Within ML-HSE06 with spin-orbit coupling where it matters, averaged at 300 K, over all directions, NdYTl3RuCl10 in P1, #1 (carriers: holes) is found to have a ⟨mh*⟩ (HSE06) of 9.5 m_0.

Within ML-r2SCAN+rVV10, Rb4EuI6 in R-3c, #167 is found to have a hole eff. mass of 48 m_0.